Estimated by a model fitted to DFT

Q: What does ML-r²SCAN+rVV10 give for P63/mmc Zn(0001) on Fm-3m AgBr(100) (remark: this method failed a lab check: work of separation)?
A: The work of separation is 0.81 J/m².

Task: estimate the ML-r²SCAN+rVV10 result for a film of ScPt₃(100) on Zr₃Te(110).
Answer: work of separation 5.31 J/m²

Q: What does ML-r²SCAN+rVV10 give for Au(111)/molybdite-type MoO₃(100) (remark: this method failed a lab check: a work of adhesion's change between two substrates)?
A: The work of separation is 0.45 J/m².

Q: What does ML-r²SCAN+rVV10 give for Pm-3m Ni3Si(111) on I-4 Ni3P(101)?
A: The work of separation is 3.83 J/m².

Task: estimate the ML-r²SCAN+rVV10 result for a film of NiCl₂(0001) on RuP₂(101).
Answer: work of separation 0.33 J/m²

Q: What does ML-r²SCAN+rVV10 give for P6/mmm YCu5(10-10) on Fm-3m Rh(110)?
A: The work of separation is 4.25 J/m².

Task: estimate the ML-r²SCAN+rVV10 result for a film of Sn(100) on V₃Si(100).
Answer: work of separation 2.63 J/m²

Task: estimate the ML-r²SCAN+rVV10 result for a film of Y₂BiO₂(101) on ScSi(010).
Answer: work of separation 1.69 J/m²